Surrogate-model predictions for materials that may not exist.

ML-r²SCAN with HSE06 band edges gives a film of TiSe on 6H-SiC(0001) (remark: this method failed a lab check) an electron barrier of 0.5 eV.
ML-r²SCAN with HSE06 band edges gives a film of NbPtSi on SiGe(110) (remark: this method failed a lab check) an electron barrier of 0.7 eV.
ML-r²SCAN with HSE06 band edges predicts that a film of Zr3Ir on GaN(0001) (remark: this method failed a lab check) has an electron barrier of 0.7 eV.
ML-r²SCAN with HSE06 band edges predicts that a film of YCu5 on ZnO(000-1) (remark: this method failed a lab check) has an electron barrier of 0.1 eV.
ML-r²SCAN with HSE06 band edges predicts that a film of CuAl on H-terminated diamond(001) (remark: this method failed a lab check) has an electron barrier of 4.9 eV.
ML-r²SCAN with HSE06 band edges predicts that a film of CaAu5 on InGaAs2(001) (remark: this method failed a lab check) has an electron barrier of -0.2 eV.
ML-r²SCAN with HSE06 band edges predicts that Zr2Si on ZnTe(110) (remark: this method failed a lab check) has an electron barrier of 0.9 eV.
ML-r²SCAN with HSE06 band edges predicts that a film of Ti3Au on SiGe(110) (remark: this method failed a lab check) has an electron barrier of 0.6 eV.